Output of a DFT surrogate for real and hypothetical materials (not first-principles results)

Crystal; Space group; Case; Method; Remark; Result
Cs₂Ni₂Si₂O₇; C2/m; -; ML-r²SCAN+U; -; B0 43.0 GPa
amorphous Zr52Hf48 oxynitride with 50% N; -; -; ML-r²SCAN+rVV10; a learned potential made the glass; formation energy per atom -2.66 eV atom⁻¹
Cd5ZnO6; C2/m; (131) surface, from the bulk band edges; ML-r²SCAN+U; -; E_vac − E_VBM 5.03 eV
CaSc₂O₄; Cmcm; (130) slab; ML-r²SCAN; -; E_vac − E_VBM 4.91 eV
Ac₂Ti₃Ge₂PbO₁₄; P2₁/c; -; ML-r²SCAN; -; rigidity modulus 55 GPa
K(H₃AsO₄)(HSO₄); P2₁; (001) slab, from the bulk band edges; ML-r²SCAN+rVV10; -; E_vac − E_VBM 7.86 eV
ordered Rb₂NbI₅Br₀.₅Cl₀.₅; I4mm; -; ML-r²SCAN+rVV10; -; E_form -1.22 eV atom⁻¹
amorphous Nb73Si20Fe7 oxide; -; -; ML-r²SCAN+rVV10; a learned potential made the glass; formation energy per atom -2.82 eV atom⁻¹
CuCdGaS₃; Cm; N_S center; ML-DD-RSH-CAM; further charges may be stable; (0/-1) acceptor level above the valence band 0.99 eV
Bi₂O₂Se(112) covered by Al(100); -; -; ML-r²SCAN+rVV10 with HSE06 band edges; this method failed a lab check; n-type Schottky barrier height -0.63 eV
amorphous Si69Mg31 oxynitride with 24% N; -; -; an ML model of a learned potential; -; mass density ρm 2.64 g/cm³
YSb–Ge(111) interface; -; -; ML-r²SCAN with HSE06 band edges; this method failed a lab check; n-type Schottky barrier height 0.39 eV
ML MoSe₂ contacted by TiSe₂; -; -; ML-r²SCAN+rVV10 with HSE06 band edges; this method failed a lab check; n-type Schottky barrier height 1.54 eV
Be4Ce3NpN8; R-3m; -; ML-r²SCAN; -; electron band mass 14.4 m0
KVO₃; Pm3̄m; (100) slab; ML-r²SCAN; -; surface energy 0.41 J m-2
SrAu₂Tl₂; I4̄m2; (001) slab; ML-r²SCAN; -; surface energy 0.49 J m-2